None of the values below was calculated or measured; each is a machine-learned estimate of what the named method would yield. Some random noise has been added.

Result for a layer of Au(111) on a substrate of zinc blende-type SiC(110) with Cl at 5.3 atoms per nm² sandwiched between them (remark: not checked against measurements), estimated r2SCAN level, work of adhesion (energy per area to part the interface into relaxed surfaces, leaving the impurity where the energy is lower): about 0.0 J/m2.
The estimated HSE06 prediction for the neutral binding energy (referenced to the two isolated neutral defects, positive if pairing is favoured) of the nearest-neighbour configuration of Fe on the Si sublattice and substitutional Ta on the Si site in silicon is 2.2 eV.
For one Fe atom in an interstitial position at the boundary between Si(001) and a film of amorphous Zr0.7La0.3O1.85 (remark: an idealized interface; a learned potential made the glass), estimated r2SCAN gives the segregation energy (energy change on moving the dopant from inside the semiconductor to its most stable interface site) as 0.2 eV.
The estimated HSE06 data give the binding energy (neutral pair relative to its separate neutral parts, positive if bound) for substitutional Br on the O site adjacent to B at an interstitial site in rhombohedral LaAlO3 as -0.2 eV.
The defect binding energy (pair and separate parts all uncharged, positive means bound) that estimated HSE06 assigns to a pair of adjacent defects in germanium comprising W at a site normally held by Ge and one Ru atom in an interstitial position is about 2.39 eV.
Entry for the nearest-neighbour pair of H at an interstitial site and the Co_i defect in silicon: estimated HSE06 binding energy (cost of moving the two defects far apart, all species neutral) = 1.62 eV.
The estimated HSE06 data give the pair binding energy (neutral charge states, negative if unbound) for wurtzite BeO containing a single Cr interstitial and Mg on the Be sublattice as nearest neighbours as about 1.4 eV.
Question: For vanadium substituting for Ge immediately neighbouring the Co_i defect in Ge (Fd-3m), what is the neutral-pair binding energy (positive when the pair is more stable than its separate neutral parts) in estimated HSE06? Answer: 1.4 eV.
Estimated work of separation (relaxed separated slabs minus the joined interface, per unit area, with the impurity on its preferred side) for Cu(111) on rock salt-type LiF(110) with Si at an areal density of 13.4 nm^-2 where the two meet (remark: not checked against measurements) (estimated r2SCAN): about 0.3 J/m2.
Property: separation energy per unit area (after relaxation, impurity kept on the side that minimizes the energy); system: Ga(010) bonded to bixbyite-type Y2O3(110) with 7.6e14 C atoms per square centimetre in between (remark: not checked against measurements); estimated r2SCAN value: about 0.75 J/m2.
